Surrogate-model predictions

estimated r²SCAN+rVV10 gives La₂O₂S(0001) [P3̄m1] deposited on BaCu₂Se₂(100) [Pnma] a work of interfacial separation of 1.12 J m⁻². estimated r²SCAN+rVV10 gives P63/mmc Co(10-11) on Pm-3m CsAu(110) (remark: this method failed a lab check: work of separation) a work of interfacial separation of 1.29 J m⁻². estimated r²SCAN+rVV10 gives P63/mmc Cr2AlC(0001) on Cmcm CaAg(001) a work of interfacial separation of 2.37 J m⁻². estimated r²SCAN+rVV10 predicts that P63/mmc Ti2GaN(0001) on P-6m2 NbN(10-10) has a work of interfacial separation of 4.96 J m⁻². estimated r²SCAN+rVV10 predicts that P4/mcc TaTe4(100) on P41212 SiO2(100) (remark: this method failed a lab check: work of separation) has a work of interfacial separation of 1.04 J m⁻². estimated r²SCAN+rVV10 gives NdCd(110) [Pm3̄m] deposited on YbHg(110) [Pm3̄m] a work of interfacial separation of 2.04 J m⁻². estimated r²SCAN+rVV10 gives TiB₂(0001) [P6/mmm] deposited on Ti₂AlC(0001) [P6₃/mmc] a work of interfacial separation of 8.42 J m⁻². estimated r²SCAN+rVV10 predicts that MoP₂(010) [Cmc2₁] deposited on Na₂Se(111) [Fm3̄m] (remark: this method failed a lab check: work of separation) has a work of interfacial separation of 0.31 J m⁻². estimated r²SCAN+rVV10 predicts that MoP(0001) [P6̄m2] deposited on La₄Ti₃O₁₂(0001) [R3̄] (remark: this method failed a lab check: work of separation) has a work of interfacial separation of 1.87 J m⁻². estimated r²SCAN+rVV10 gives YZn(110) [Pm3̄m] deposited on ScPt(110) [Pm3̄m] a work of interfacial separation of 2.31 J m⁻². estimated r²SCAN+rVV10 gives Pm-3m ZrRh3(100) on P42/ncm AuBr(001) (remark: this method failed a lab check: work of separation) a work of interfacial separation of 1.36 J m⁻². estimated r²SCAN+rVV10 gives CaAg(001) [Cmcm] deposited on MnGa(001) [P4/mmm] a work of interfacial separation of 2.24 J m⁻². estimated r²SCAN+rVV10 gives HfIr₃(111) [Pm3̄m] deposited on Al(100) [Fm3̄m] a work of interfacial separation of 4.65 J m⁻². estimated r²SCAN+rVV10 predicts that the interface between Ga(010) and rock salt-structured CaO(110) (remark: this method failed a lab check: a work of adhesion's change between two substrates) has a work of separation (WoS) of 1.52 J m⁻². estimated r²SCAN+rVV10 gives YSi₂(101) [I4₁/amd] deposited on PtSi(100) [Pnma] a work of interfacial separation of 2.53 J m⁻². estimated r²SCAN+rVV10 gives Al(111) [Fm3̄m] deposited on PtSi(101) [Pnma] a work of interfacial separation of 2.57 J m⁻². estimated r²SCAN+rVV10 gives Im-3m V(110) on P63/mmc Li3P(10-10) (remark: this method failed a lab check: work of separation) a work of interfacial separation of 1.43 J m⁻². estimated r²SCAN+rVV10 predicts that SrTl(100) [Pm3̄m] deposited on CuGaO₂(011̄2) [R3̄m] (remark: this method failed a lab check: work of separation) has a work of interfacial separation of 1.23 J m⁻². estimated r²SCAN+rVV10 predicts that Zr(0001) on WO3(−101) (monoclinic tungsten trioxide structure) (remark: this method failed a lab check: a work of adhesion's change between two substrates) has a work of separation (WoS) of 2.59 J m⁻². estimated r²SCAN+rVV10 predicts that Pm-3m VTc(111) on Fm-3m ZrO2(110) (remark: this method failed a lab check: work of separation) has a work of interfacial separation of 2.7 J m⁻². estimated r²SCAN+rVV10 predicts that the interface between Na(110) and ZrO₂(100) (polar orthorhombic hafnia type) (remark: this method failed a lab check: a work of adhesion's change between two substrates) has a work of separation (WoS) of 0.92 J m⁻². estimated r²SCAN+rVV10 gives Y₂BiO₂(103) [I4/mmm] deposited on ThN(100) [Fm3̄m] a work of interfacial separation of 1.63 J m⁻². estimated r²SCAN+rVV10 predicts that Co₂FeSi(111) [Fm3̄m] deposited on NaTmS₂(0001) [R3̄m] (remark: this method failed a lab check: work of separation) has a work of interfacial separation of 1.03 J m⁻². estimated r²SCAN+rVV10 gives I4/mmm In(101) on P-4m2 InGaAs2(112) [zincblende (110)] (remark: this method failed a lab check: work of separation) a work of interfacial separation of 0.76 J m⁻². estimated r²SCAN+rVV10 predicts that YSi₂(101) [I4₁/amd] deposited on La₂O₂Te(102) [I4/mmm] (remark: this method failed a lab check: work of separation) has a work of interfacial separation of 1.08 J m⁻². estimated r²SCAN+rVV10 predicts that ScS(100) [Fm3̄m] deposited on KNbO₃(100) [Amm2] (remark: this method failed a lab check: work of separation) has a work of interfacial separation of 0.34 J m⁻². estimated r²SCAN+rVV10 gives Sn(110) [I4₁/amd] deposited on YF₃(010) [Pnma] (remark: this method failed a lab check: work of separation) a work of interfacial separation of 0.28 J m⁻². estimated r²SCAN+rVV10 predicts that Bi₃Se₄(0001) [R3̄m] deposited on ZnS(101̄0) [P6₃mc] (remark: this method failed a lab check: work of separation) has a work of interfacial separation of 0.23 J m⁻². estimated r²SCAN+rVV10 predicts that Pnma YScO3(100) on I-42d CuAlSe2(110) has a work of interfacial separation of 1.44 J m⁻². estimated r²SCAN+rVV10 predicts that Zr(0001) [P6₃/mmc] deposited on Cu₂ZnSnSe₄(100) [I4̄] (remark: this method failed a lab check: work of separation) has a work of interfacial separation of 3.05 J m⁻². estimated r²SCAN+rVV10 predicts that Fm-3m Al(111) on Im-3m Ta(110) has a work of interfacial separation of 3.82 J m⁻². estimated r²SCAN+rVV10 predicts that W(110) [Pm3̄n] deposited on WSe₂(0001) [P6₃/mmc] (remark: this method failed a lab check: work of separation) has a work of interfacial separation of 1.14 J m⁻².